Approximate values from a learned model for real and hypothetical materials (not simulated directly)

compound; theory; remark; result
amorphous Al64Si36 oxynitride with 26% N; ML-HSE06; a learned potential made the glass; predicted bandgap with tail states 4.4 eV
amorphous aluminum strontium silicon oxide (Sr/(Al+Sr+Si) = 0.32, Si/(Al+Sr+Si) = 0.18); ML-HSE06; a learned potential made the glass; predicted bandgap with tail states 5.1 eV
amorphous Se-S-Ge-Sb (17 at.% S, 9 at.% Ge and 7 at.% Sb, balance Se); ML-HSE06; a learned potential made the glass; predicted band gap (tail states excluded) 2.2 eV
amorphous S-Se-As-Si-Sb (28 at.% Se, 12 at.% As, 11 at.% Si and 4 at.% Sb, balance S); ML-r²SCAN+D3; a learned potential made the glass; predicted band gap (tail states excluded) 2.0 eV
amorphous S-Ge-Ga (18 at.% Ge and 5 at.% Ga, balance S); ML-HSE06; a learned potential made the glass; predicted band gap (tail states excluded) 2.9 eV
amorphous As12Ga16Te72; ML-HSE06; a learned potential made the glass; predicted band gap (tail states excluded) 1.3 eV
amorphous silicon tantalum lanthanum oxide (Ta/(Si+Ta+La) = 0.22, La/(Si+Ta+La) = 0.13); ML-r2SCAN; a learned potential made the glass; predicted bandgap with tail states 4.1 eV
amorphous S47La42Al11 oxide; ML-r2SCAN; a learned potential made the glass; predicted bandgap with tail states 4.2 eV
amorphous silicon aluminum titanium oxide (Si0.8Al0.1Ti0.1O1.95); ML-r2SCAN; a learned potential made the glass; predicted bandgap with tail states 3.5 eV
amorphous Mg57Si37Sc6 oxide; ML-HSE06; a learned potential made the glass; predicted bandgap with tail states 5.3 eV
amorphous aluminum germanium magnesium oxide (Ge/(Al+Ge+Mg) = 0.4, Mg/(Al+Ge+Mg) = 0.07); ML-HSE06; a learned potential made the glass; predicted bandgap with tail states 4.8 eV
amorphous AlSiYON (18.7 at.% Al, 13.9 at.% Si, 7.2 at.% Y, 47.6 at.% O and 12.7 at.% N); ML-r2SCAN; a learned potential made the glass; predicted bandgap with tail states 3.6 eV